Estimates for ideal, clean interfaces

When Bi4Se3(0001) [R-3m] grown on RbHoSe2(0001) [R-3m] is calculated with ML-estimated r2SCAN+rVV10 (remark: this method failed a lab check: work of separation), the separation work is 0.3 J m⁻².
We ran ML-estimated r2SCAN+rVV10 on P-6m2 WC(10-10) on I-43d Bi4Ge3O12(100) (remark: this method failed a lab check: work of separation) and found that its separation work is 1.2 J m⁻².
When SrHg(110) [Pm-3m] grown on SrCl2(110) [Fm-3m] is calculated with ML-estimated r2SCAN+rVV10 (remark: this method failed a lab check: work of separation), the separation work is 0.5 J m⁻².
We ran ML-estimated r2SCAN+rVV10 on Nb3Te4(10-10) [P6_3/m] grown on IrGe(001) [Pnma] and found that its separation work is 1.7 J m⁻².
When LiGa(110) [Fd-3m] grown on SrN2O6(110) [Pa-3] is calculated with ML-estimated r2SCAN+rVV10 (remark: this method failed a lab check: work of separation), the separation work is 1 J m⁻².
When Nb(110) on N-ended Ta2N(11−21) (ε-Fe2N structure) is calculated with ML-estimated r2SCAN+rVV10 (remark: this method has passed no lab check, and failed one on pairs that react), the ideal work of separation (W_sep) is 3.8 J m⁻².
We ran ML-estimated r2SCAN+rVV10 on MgCO3(10−14) covered by Ba(110) (remark: this method failed a lab check: a work of adhesion's change between two substrates) and found that its ideal work of separation (W_sep) is 0.7 J m⁻².
When Imm2 Cu2SnTe3(101) on P-62m Pd2Si(0001) is calculated with ML-estimated r2SCAN+rVV10, the separation work is 1.5 J m⁻².
We ran ML-estimated r2SCAN+rVV10 on Au(111) [Fm-3m] grown on CaIn2P2(0001) [P6_3/mmc] (remark: this method failed a lab check: work of separation) and found that its separation work is 2.3 J m⁻².
We ran ML-estimated r2SCAN+rVV10 on P21/c As2Se3(010) on Pm-3m CsAu(110) and found that its separation work is 0.5 J m⁻².
We ran ML-estimated r2SCAN+rVV10 on TaS2(0001) [P6_3/mmc] grown on MoS2(0001) [P6_3/mmc] (remark: this method failed a lab check: work of separation) and found that its separation work is 0.4 J m⁻².
We ran ML-estimated r2SCAN+rVV10 on MoO2(001) [P4_2/mnm] grown on Ca2V2O7(100) [P-1] (remark: this method failed a lab check: work of separation) and found that its separation work is 1.6 J m⁻².
We ran ML-estimated r2SCAN+rVV10 on I4/mmm Rb2HgO2(001) on R-3m RbDyO2(0001) and found that its separation work is 0.4 J m⁻².
We ran ML-estimated r2SCAN+rVV10 on YRh2(110) [Fd-3m] grown on Nb(110) [Im-3m] and found that its separation work is 4.4 J m⁻².
When Pt(001) on Y2SiO5(−111) (X2 oxyorthosilicate structure) is calculated with ML-estimated r2SCAN+rVV10 (remark: this method failed a lab check: a work of adhesion's change between two substrates), the ideal work of separation (W_sep) is 1.6 J m⁻².
We ran ML-estimated r2SCAN+rVV10 on Ag(100) [Fm-3m] grown on WS2(0001) [P6_3/mmc] (remark: this method failed a lab check: work of separation) and found that its separation work is 0.8 J m⁻².